At the ML-r²SCAN level, the WBa₂O₅ (001) surface (C2) shows a mean in-plane tensile surface stress of 0.45 N/m.